{"compound": "TaON (100) contacted by Zr3AlN (001), fit 2", "method": "ML-r²SCAN+rVV10 with HSE06 band edges", "remark": "this method failed a lab check", "electron barrier [eV]": 0.29}
{"compound": "I4/mmm MoSi2(101) on Pmc21 AlGaN2(010) [wurtzite (10-10)]", "method": "ML-r²SCAN+rVV10 with HSE06 band edges", "remark": "this method failed a lab check", "electron barrier [eV]": 1.68}
{"compound": "MgNd2O4 (110) [Fd-3m] contacted by VP (10-10)", "method": "ML-r²SCAN+rVV10 with HSE06 band edges", "remark": "this method failed a lab check; 4f levels left out", "electron barrier [eV]": 1.77}
{"compound": "Fm-3m ScS(100) on I-42m Cu2ZnSiTe4(001)", "method": "ML-r²SCAN+rVV10 with HSE06 band edges", "remark": "this method failed a lab check", "electron barrier [eV]": 0.10}
{"compound": "Y2GeO5 (20-1) contacted by Cu (111)", "method": "ML-r²SCAN+rVV10 with HSE06 band edges", "remark": "this method failed a lab check", "electron barrier [eV]": 2.03}
{"compound": "CuPN2 (110) contacted by Th (100), fit 3", "method": "ML-r²SCAN+rVV10 with HSE06 band edges", "remark": "this method failed a lab check", "electron barrier [eV]": 1.91}
{"compound": "ThOS (001) contacted by ScPt3 (100)", "method": "ML-r²SCAN+rVV10 with HSE06 band edges", "remark": "this method failed a lab check", "electron barrier [eV]": -0.14}
{"compound": "MgBr2 (0001) contacted by VB (010)", "method": "ML-r²SCAN+rVV10 with HSE06 band edges", "remark": "this method failed a lab check", "electron barrier [eV]": 0.41}
{"compound": "SnTe (110) contacted by ScB2 (10-11)", "method": "ML-r²SCAN+rVV10 with HSE06 band edges", "remark": "this method failed a lab check", "electron barrier [eV]": 0.19}
{"compound": "AgAlTe2 (110) contacted by Cu (100)", "method": "ML-r²SCAN+rVV10 with HSE06 band edges", "remark": "this method failed a lab check", "electron barrier [eV]": 0.95}
{"compound": "P4/mbm Mo3B2(201) on Pnma Zr3N4(101)", "method": "ML-r²SCAN+rVV10 with HSE06 band edges", "remark": "this method failed a lab check", "electron barrier [eV]": 0.30}
{"compound": "Sn3SiO8 (001) [I-42m] contacted by Y2BiO2 (001)", "method": "ML-r²SCAN+rVV10 with HSE06 band edges", "remark": "this method failed a lab check", "electron barrier [eV]": -0.13}
{"compound": "Fd-3m LaNi2(110) on Pnma CaSnO3(010)", "method": "ML-r²SCAN+rVV10 with HSE06 band edges", "remark": "this method failed a lab check", "electron barrier [eV]": 0.28}
{"compound": "hexagonal MoS2 (0001) contacted by AuSn (0001)", "method": "ML-r²SCAN+rVV10 with HSE06 band edges", "remark": "this method failed a lab check", "electron barrier [eV]": 0.48}
{"compound": "Ba2BiSbO6 (11-20) contacted by LaCu2 (10-11)", "method": "ML-r²SCAN+rVV10 with HSE06 band edges", "remark": "this method failed a lab check", "electron barrier [eV]": 0.66}
{"compound": "TiP2S6 (100) contacted by Mo (110)", "method": "ML-r²SCAN+rVV10 with HSE06 band edges", "remark": "this method failed a lab check", "electron barrier [eV]": 0.75}
{"compound": "triclinic HfZrO4 (101) [baddeleyite (-101)] contacted by Tc (0001)", "method": "ML-r²SCAN+rVV10 with HSE06 band edges", "remark": "this method failed a lab check", "electron barrier [eV]": 1.61}
{"compound": "NdS2 (100) contacted by Ta (100)", "method": "ML-r²SCAN+rVV10 with HSE06 band edges", "remark": "this method failed a lab check; 4f levels left out", "electron barrier [eV]": -0.39}
{"compound": "Fm-3m Pt(111) on P-31m BaSb2O6(10-11)", "method": "ML-r²SCAN+rVV10 with HSE06 band edges", "remark": "this method failed a lab check", "electron barrier [eV]": 1.70}
{"compound": "CuNbO3 (110) contacted by TiAlN2 (001) [rock salt (100)]", "method": "ML-r²SCAN+rVV10 with HSE06 band edges", "remark": "this method failed a lab check", "electron barrier [eV]": 0.40}
{"compound": "Pm-3m MgPd(100) on I-42m Cu2ZnSiTe4(001)", "method": "ML-r²SCAN+rVV10 with HSE06 band edges", "remark": "this method failed a lab check", "electron barrier [eV]": 0.39}
{"compound": "perovskite CaSnO3 (100) contacted by Ni2In3 (0001)", "method": "ML-r²SCAN+rVV10 with HSE06 band edges", "remark": "this method failed a lab check", "electron barrier [eV]": 0.51}
{"compound": "P63/mmc Ti2InN(0001) on P4/nmm SnO(001)", "method": "ML-r²SCAN+rVV10 with HSE06 band edges", "remark": "this method failed a lab check", "electron barrier [eV]": -0.11}
{"compound": "TeO2 (101) contacted by LaBi (100)", "method": "ML-r²SCAN+rVV10 with HSE06 band edges", "remark": "this method failed a lab check", "electron barrier [eV]": 0.99}
{"compound": "Cu2HgGeS4 (110) contacted by TiAl3 (112)", "method": "ML-r²SCAN+rVV10 with HSE06 band edges", "remark": "this method failed a lab check", "electron barrier [eV]": 0.29}
{"compound": "CdF2 (110) contacted by Ta (110)", "method": "ML-r²SCAN+rVV10 with HSE06 band edges", "remark": "this method failed a lab check", "electron barrier [eV]": 0.04}
{"compound": "Cmcm TiSi2(010) on F-43m AlSb(110)", "method": "ML-r²SCAN+rVV10 with HSE06 band edges", "remark": "this method failed a lab check", "electron barrier [eV]": 1.05}
{"compound": "Na3As (0001) contacted by CuTe (001)", "method": "ML-r²SCAN+rVV10 with HSE06 band edges", "remark": "this method failed a lab check", "electron barrier [eV]": 0.58}
{"compound": "B4C (010) contacted by AuSn4 (010)", "method": "ML-r²SCAN+rVV10 with HSE06 band edges", "remark": "this method failed a lab check", "electron barrier [eV]": 2.11}
{"compound": "GaP (100) contacted by TbTe (100), fit 2", "method": "ML-r²SCAN+rVV10 with HSE06 band edges", "remark": "this method failed a lab check; 4f levels left out", "electron barrier [eV]": 1.01}
{"compound": "Fm-3m TiN(100) on R-3m SrCN2(11-20)", "method": "ML-r²SCAN+rVV10 with HSE06 band edges", "remark": "this method failed a lab check", "electron barrier [eV]": 1.21}
{"compound": "hexagonal CdSe (11-20) contacted by TiGe2 (111)", "method": "ML-r²SCAN+rVV10 with HSE06 band edges", "remark": "this method failed a lab check", "electron barrier [eV]": 0.08}